Compound & Symmetry & Case & Method & Remark & Result \\
\hline
RbPt₂S₃ & P3̄m1 & neutral S vacancy defect, S-rich growth conditions & ML-r2SCAN & - & formation energy 2.64 eV \\
NbBr₂ in bilayer form & - & - & ML-r2SCAN+rVV10 & this method failed a lab check & work of separation 0.231 J/m² \\
Sr2PdSe & I41/amd & - & ML-r2SCAN+rVV10 & - & shear modulus 23.4 GPa \\
ZrCu₅/β-Ga₂O₃(100) & - & - & ML-r2SCAN & - & interface energy -1.15 J/m² \\
RbTe₃Na₃O₃ in bilayer form & - & - & ML-r2SCAN+rVV10 & this method failed a lab check & work of separation 0.310 J/m² \\
a-Ta–Sb–Se (26 at.% Ta, 6 at.% Sb and 68 at.% Se) & - & - & ML-r2SCAN+rVV10 & a learned potential made the glass & formation energy -0.73 eV/atom \\
LiRaSb & P6₃/mmc & - & ML-r2SCAN+rVV10 & - & shear modulus 23.5 GPa \\
Sc₃Ag₂Zn₂ & I4mm & - & ML-r2SCAN & - & bulk modulus 87 GPa \\
Th3Sb6Te5Ru4 & Cmmm & - & ML-r2SCAN & - & formation energy -0.72 eV/atom \\
film of monoclinic MoO₂(100) on rhombohedral MoS₂(0001) & - & - & ML-r2SCAN+rVV10 with HSE06 band edges & this method failed a lab check & electron barrier 0.40 eV \\
Na₃P₃H₆Se₂S₄ & P2₁/m & interstitial Se diffusion, path: the easiest & ML-HSE06 on a learned potential's paths & - & migration barrier 0.52 eV \\
InP₀.₂₅As₀.₇₅/AlSb interface on InP(001) & - & - & ML-HSE06 with spin–orbit coupling & this method failed a lab check & hole barrier from the first layer into the second -0.45 eV \\
Mg2OTe & P4/nmm & - & ML-HSEsol & without LO-TO splitting & highest zone-center phonon frequency 532 cm-1 \\
Li₃SrNiBi₅ & C2/m & - & ML-r2SCAN+rVV10 & - & estimated band gap 0.00 eV \\
Nb15WC16 & Im-3m & - & ML-r2SCAN & - & bulk modulus 321 GPa \\
amorphous Hf65Mg19Si16 oxide & - & - & ML-r2SCAN+rVV10 & a learned potential made the glass & Young's modulus 133 GPa \\
1L-PtS₂ supported on Ag(111) & - & - & ML-r2SCAN+rVV10 with HSE06 band edges & this method failed a lab check & electron barrier 0.81 eV \\
Cd₄SeS₃ & R3m & F atom occupying a S lattice site & ML-r2SCAN+rVV10 with HSE06 band edges & further charges may be stable & transition level above valence band (+1/0) 1.67 eV \\
Ni₃In₂As & Cmc2₁ & neutral In vacancy defect, In-rich growth conditions & ML-r2SCAN & - & formation energy 1.77 eV \\
C₂₆H₂₆ICl₃O₃ & P1 & - & ML-r2SCAN+rVV10 & - & hole mass 14.1 m_e \\
Rb₉Pu₄Zr₂Sc₆In₃S₂₄ & C2/m & - & ML-r2SCAN+rVV10 & - & formation energy -1.84 eV/atom \\
Mg2Pd3Pt3 & P63/mmc & - & ML-PBEsol & - & phonon-limited resistivity at 300 K 19.6 μΩ cm \\
Ba3AlSeS & I212121 & - & ML-r2SCAN+rVV10 & - & formation energy -1.63 eV/atom \\
Hf3SiSe2 & C2/c & (10-1) surface & ML-r2SCAN+rVV10 & - & work function 3.71 eV \\